| formula | space group | system | theory | remark | result |
|---|---|---|---|---|---|
| SrMgSbF | P4/nmm, #129 | Ge_i, in the growth that favours it most | ML-r2SCAN with HSE06 band edges | further charges may be stable | defect formation energy at mid-gap 2.49 eV |
| BaBeB4O8 | P21, #4 | V_O, in the growth that favours it most | ML-r2SCAN with HSE06 band edges | further charges may be stable | defect formation energy at mid-gap 2.17 eV |
| Ag2HgSiSe3S | Cm, #8 | Ni_i | an ML model of the study of a defect (r2SCAN+rVV10, against HSE06's band edges) | further charges may be stable | ΔH_f of the defect at E_F = E_VBM + E_g/2 in its most favorable growth limit 1.31 eV |
| Ca5MgS6 | Immm, #71 | H_i, in the growth that favours it most | ML-r2SCAN+rVV10 with HSE06 band edges | further charges may be stable | defect formation energy at mid-gap 1.87 eV |
| Zn2AlO2N | Cc, #9 | H_i, in the growth that favours it most | ML-r2SCAN with HSE06 band edges | further charges may be stable | defect formation energy at mid-gap 0.70 eV |
| LiAl2AgSe2S2 | Cc, #9 | Al_Li, in the growth that favours it most | ML-r2SCAN with HSE06 band edges | further charges may be stable | defect formation energy at mid-gap 1.87 eV |
| Ca3Al2P4 | C2/c, #15 | H_i | an ML model of the study of a defect (r2SCAN+rVV10, against HSE06's band edges) | further charges may be stable | ΔH_f of the defect at E_F = E_VBM + E_g/2 in its most favorable growth limit 1.23 eV |
| AcGd16YLu14O48 | P-3m1, #164 | Ce_Lu, in the growth that favours it most | ML-r2SCAN with HSE06 band edges | further charges may be stable | defect formation energy at mid-gap -0.38 eV |
| ordered Cd0.75Hg0.25Se | C2/m, #12 | Y_Cd, in the growth that favours it most | ML-r2SCAN+rVV10 with HSE06 band edges | further charges may be stable | defect formation energy at mid-gap 0.24 eV |
| Zn3BeTe4 | P-43m | Te vacancy, in the growth that favours it most | ML-r2SCAN with HSE06 band edges | further charges may be stable | defect formation energy at mid-gap 2.57 eV |
| SrGd3YSi3O13 | P63, #173 | Mg_i, in the growth that favours it most | ML-r2SCAN with HSE06 band edges | further charges may be stable | defect formation energy at mid-gap 0.79 eV |
| NASICON-type RbSn2(PO4)3 | - | F_O, in the growth that favours it most | ML-r2SCAN with HSE06 band edges | further charges may be stable | defect formation energy at mid-gap 0.12 eV |
| Sr3TeS2 | Fdd2 | S on Sr's site, in the growth that favours it most | ML-r2SCAN+rVV10 with HSE06 band edges | further charges may be stable | defect formation energy at mid-gap 2.59 eV |
| ordered Mg0.25Hg0.75I2 | P63mc, #186 | Li_Hg | an ML model of the study of a defect (r2SCAN+rVV10, against HSE06's band edges, with one trapped carrier's self-interaction removed) | further charges may be stable | ΔH_f of the defect at E_F = E_VBM + E_g/2 in its most favorable growth limit 0.35 eV |
| ordered Hg0.25Zn0.75Se | Pmn21, #31 | N_Se, in the growth that favours it most | ML-r2SCAN+rVV10 with HSE06 band edges | further charges may be stable | defect formation energy at mid-gap 3.11 eV |
| Na3SbO3 | I-43m | F on O's site, in the growth that favours it most | ML-r2SCAN with HSE06 band edges | further charges may be stable | defect formation energy at mid-gap 1.37 eV |
| InAl2P3 | Cc, #9 | H_i | an ML model of the study of a defect (r2SCAN, against HSE06's band edges) | further charges may be stable | ΔH_f of the defect at E_F = E_VBM + E_g/2 in its most favorable growth limit 1.91 eV |
| In2PdZrO6 | C2 | Pd on In's site, in the growth that favours it most | ML-r2SCAN with HSE06 band edges | further charges may be stable | defect formation energy at mid-gap 1.02 eV |
| Ge3RuPt2Se3S2 | P21/c | Cl on Se's site, in the growth that favours it most | ML-r2SCAN with HSE06 band edges | further charges may be stable | defect formation energy at mid-gap 0.76 eV |
| LiIn5S8 | F-43m, #216 | V_In, in the growth that favours it most | ML-r2SCAN with HSE06 band edges | further charges may be stable | defect formation energy at mid-gap 2.11 eV |
| AuIrS2 | P63/mmc, #194 | Br_S, in the growth that favours it most | ML-r2SCAN with HSE06 band edges | further charges may be stable | defect formation energy at mid-gap 1.99 eV |
| Y2(CN2)3 (yttrium cyanamide) | R-3c, #167 | Cu_i, in the growth that favours it most | ML-r2SCAN with HSE06 band edges | further charges may be stable | defect formation energy at mid-gap 1.60 eV |
| MoTe2 (molybdenum(IV) telluride) | R3m, #160 | O_Te, in the growth that favours it most | ML-r2SCAN+rVV10 with HSE06 band edges | further charges may be stable | defect formation energy at mid-gap 1.00 eV |
| In4As3P | Pmm2 | Ni on In's site, in the growth that favours it most | ML-r2SCAN+rVV10 with HSE06 band edges | further charges may be stable | defect formation energy at mid-gap 1.98 eV |
| K2NaUSe4 | P2/m, #10 | V_Na, in the growth that favours it most | ML-r2SCAN+rVV10 with HSE06 band edges | further charges may be stable | defect formation energy at mid-gap 0.70 eV |
| Cd3BeSe4 | P-43m, #215 | F_Se, in the growth that favours it most | ML-r2SCAN+rVV10 with HSE06 band edges | further charges may be stable | defect formation energy at mid-gap 1.66 eV |
| Na2UPu2S6 | C2/m, #12 | Nb_U, in the growth that favours it most | ML-r2SCAN+rVV10 with HSE06 band edges | further charges may be stable | defect formation energy at mid-gap 0.72 eV |
| KNaTe | Pnma | Ge on K's site, in the growth that favours it most | ML-r2SCAN+rVV10 with HSE06 band edges | further charges may be stable | defect formation energy at mid-gap 1.45 eV |
| La2AlRhO6 | P21/c | interstitial H | an ML model of the study of a defect (r2SCAN, against HSE06's band edges, with one trapped carrier's self-interaction removed) | further charges may be stable | ΔH_f of the defect at E_F = E_VBM + E_g/2 in its most favorable growth limit 1.86 eV |
| tetragonal silver tantalate | - | H_i, in the growth that favours it most | ML-r2SCAN with HSE06 band edges | further charges may be stable | defect formation energy at mid-gap 0.59 eV |
| Sn2Te5 | C2/m | interstitial Co | an ML model of the study of a defect (r2SCAN+rVV10, against HSE06's band edges) | further charges may be stable | ΔH_f of the defect at E_F = E_VBM + E_g/2 in its most favorable growth limit 1.44 eV |
| Al6Ge5 | R-3c, #167 | Ga_Ge, in the growth that favours it most | ML-r2SCAN with HSE06 band edges | further charges may be stable | defect formation energy at mid-gap 0.23 eV |